Formula	Space group	Method	Static dielectric constant κ
BBi3O9Te	P63	ML-r2SCAN	23
Fe2O7Ti2	C2/m	ML-r2SCAN	21
CrCs12F28Ir3	Immm	ML-r2SCANh	6.3
Th3ZrO8	R-3m	ML-r2SCAN and HSE06	23
BiInS3	Cmc21	ML-r2SCAN and r2SCAN+rVV10	26
MnO6Te2	P41212	ML-r2SCAN	16
HfMnO13Sc6	P1	ML-r2SCAN	19
AgAlBaF6	C2	ML-r2SCAN+U and HSE06	8
PtGa2GeS4	P1	ML-r2SCAN and r2SCAN+rVV10	13
B2CdS4	R3m	ML-r2SCAN	8
K3S8UY3	R-3m	ML-r2SCAN and r2SCAN+rVV10	11
BaNi2(AsO4)2	R-3	ML-r2SCAN+U, with HSE06's ε∞	10